Estimates, from a fitted model

# ML-estimated electrical resistivity [μΩ cm]; ML-estimated volume per atom [Å³]; ML-estimated Debye temperature [kelvin]; ML-estimated bulk modulus [gigapascals]; ML-estimated indentation hardness [HV]
CLuRu2Ti2 is 80, 14.88, 350, 191, 900
CrPdGe is 287, 14.80, 272, 121, 340
BaNi5 is 30.8, 15.07, 318, 107, 360
IrPdO2 is 11.3, 12.11, 326, 220, 800
Nb0.3Ge0.7Ni2Sn is 65, 14.70, 275, 142, 470
SmAg2Sn2 is 29.7, 23.2, 208, 71, 180
NbCr2Te4 is 458, 24.1, 197, 48.1, 260
Mo7Ge45 is 86, 17.61, 388, 104, 549
DyTaB4 is 20.2, 10.46, 686, 236, 2100
IrPdSi is 33.2, 14.08, 308, 223, 900
TiFe3 is 51, 12.39, 457, 162, 641
ZrNi1.94Pd0.06 is 91, 14.03, 369, 168, 800
LaAl3Pd is 28.4, 20.0, 364, 87, 490
Ba0.6Yb0.4Ni4P2 is 86, 13.84, 355, 136, 800
Zr6As is 156, 21.7, 265, 105, 576
ErTc2 (P63/mmc) is 68, 18.04, 246, 179, 600
Mn5In3 is 115, 17.00, 291, 75, 360
Nb2AlN is 58, 13.78, 512, 198, 470
CoS1.7Se0.3 (Pa-3) is 206, 14.72, 431, 95, 785
LaGePd is 203, 22.4, 235, 102, 420
FeCo3N is 93, 10.41, 396, 200, 523
CoGe3Ir is 101, 15.09, 290, 156, 664
Ca5MnIn3 is 91, 29.3, 239, 37.9, 220
Co4.9Rh2.1C3 is 59, 9.98, 432, 248, 800
MgZnGa is 17.7, 17.68, 305, 60, 410
CsTi3O3 is 207, 15.08, 390, 100, 800
YRhGe5 is 104, 18.73, 309, 101, 551
Tb3Fe3Al2Si is 183, 18.43, 330, 93, 749
CeMg4Au2 is 43.5, 21.9, 228, 63, 330
CaCl is 23.6, 25.9, 291, 32.5, 100
V6Ni16Si7 is 287, 11.68, 428, 199, 800
HoSe2 is 56, 22.4, 239, 82, 260